Task: estimate the ML-r²SCAN result for Ga₄Ir₃RuSr₂ [P4̄m2, #115].
Answer: reflectance at 450 nm 55.8 %

Task: estimate the ML-r²SCAN result for PbFr₂F₆ [P3̄m1, #164].
Answer: vibrational Helmholtz free energy at 1000 K -433 meV per atom

Task: estimate the ML-r²SCAN result for a neutral missing Mg atom in B1 MgO (Mg-rich limit).
Answer: formation energy before geometry optimization 10.2 eV

Q: What does ML-r²SCAN give for Li6PS5I [Cc]?
A: The intensity of the strongest infrared line is 630 km/mol.

Task: estimate the ML-r²SCAN+rVV10 result for Sr3SnS4 [P2/c].
Answer: universal anisotropy factor A_U 0.79

Task: estimate the ML-r²SCAN+rVV10 result for Ba₄PI₃ [Cmmm, #65].
Answer: estimated fundamental gap including spin–orbit effects 0.00 eV

Task: estimate the ML-r²SCAN result for ZnAuIr [P4/nmm, #129].
Answer: real relative permittivity (n² − k²) at 633 nm -7.5

Q: What does ML-r²SCAN+rVV10 give for Cs4BiSbCl12 [I41/amd]?
A: The vibrational Helmholtz free energy at 298 K is -53 meV per atom.

Task: estimate the ML-r²SCAN+rVV10 result for K₂Te₅ [C2/m, #12].
Answer: energy of the next conduction band above the lowest one 0.60 eV

Q: What does ML-r²SCAN+U and HSE06 give for Ta₇Cu₆LuO₂₂ [P1̄, #2]?
A: The n_max − n_min is 0.076.

Q: What does ML-r²SCAN give for MoNb3Si2 [Pmc21]?
A: The unscreened plasma energy (minimum over polarisation directions) is 2.66 eV.

Q: What does ML-r²SCAN give for ZrCdF₆ [Fm3̄m, #225]?
A: The m*_DOS (electrons) is 0.74 m0.